ML estimates for materials that may not exist (not first-principles results):

orthorhombic Fe3HfIr2Zr2 (space group Amm2) by ML-r2SCAN -> T_lum (film thickness 10 nm) 19.0 %
K2Ta2O5 (space group P42/mmc) by ML-r2SCAN -> T_lum (film thickness 10 nm) 97 %
Ba2CrGaC (space group P4/mmm) by ML-r2SCAN -> T_lum (film thickness 10 nm) 41.9 %
tetragonal GeScV (space group P4/nmm) by ML-r2SCAN -> T_lum (film thickness 10 nm) 22.4 %
monoclinic Ba4Ir2Mn3 (space group C2/m) by ML-r2SCAN -> T_lum (film thickness 10 nm) 35.5 %
rhombohedral CrScZn (space group R32) by ML-r2SCAN -> T_lum (film thickness 10 nm) 24.8 %
Ti10ZnNi2Bi2Sb2 (space group Amm2) by ML-r2SCAN -> T_lum (film thickness 10 nm) 25.7 %
SrCaCu6P4 (space group C2/m) by ML-r2SCAN -> T_lum (film thickness 10 nm) 33.9 %
tetragonal B2IrV3 (space group I4mm) by ML-r2SCAN -> T_lum (film thickness 10 nm) 16.1 %
tetragonal NbRh8 (space group I4/mmm) by ML-r2SCAN -> T_lum (film thickness 10 nm) 10.7 %
hexagonal BiPdSr (space group P63/mmc) by ML-r2SCAN -> T_lum (film thickness 10 nm) 39.4 %
hexagonal Ag3Ba3GeP2 (space group P-62m) by ML-r2SCAN -> T_lum (film thickness 10 nm) 37.7 %
trigonal NNi2Sb2SnZr2 (space group P-3m1) by ML-r2SCAN -> T_lum (film thickness 10 nm) 23.6 %
hexagonal HfMnSb (space group P-62m) by ML-r2SCAN -> T_lum (film thickness 10 nm) 26.8 %
BaLa2Pd (space group Pnma) by ML-r2SCAN -> T_lum (film thickness 10 nm) 33.3 %
Cu4Ni4BiSb3Pt4 (space group Pmmm) by ML-r2SCAN -> T_lum (film thickness 10 nm) 23.3 %